Approximate values: calculated results with some random noise added.

What does approximate r²SCAN give for the migration barrier (along [0 0 1]) of vacancy-mediated C diffusion on the O sublattice in polar orthorhombic HfO₂ (q=-2)? about 3.24 eV.
Within the approximate HSE06 approximation, the partition energy (inside In0.25Ga0.75N less inside GaN) for H as an interstitial at the interface of In0.25Ga0.75N on GaN(0001) (2.85×10¹⁴ per cm²) takes the value -0.5 eV.
Estimated electron barrier from the lower sheet into the upper for 1L-LaOCl/1L-PtTe₂ (approximate r2SCAN+rVV10 with HSE06 band edges): 2.13 eV.
Turning to an interstitial H atom neighboring a vacant Al site in α-Al₂O₃, the approximate HSE06 transition level below conduction band (-1/-2) amounts to 5.62 eV.
Question: For a vacant O site neighboring a P atom occupying a Si lattice site in ZrSiO₄ (I4₁/amd, tetragonal), what is the metastable transition level above valence band (+3/+2) in approximate r²SCAN? Answer: 1.8 eV.
Q: What is the approximate r²SCAN vacancy formation energy for vacancy-mediated Ni diffusion on the Ta sublattice in bcc Ta? A: about 2.88 eV.
The segregation energy (from the interior of Si0.5Ge0.5) for substitutional Sn on Ge or Si sites at the Si₀.₅Ge₀.₅/Ge(001) interface (impurity sheet density 1.55×10¹⁴ cm⁻²) (remark: the alloy is an ordered stand-in), according to approximate HSE06, is 0.00 eV.
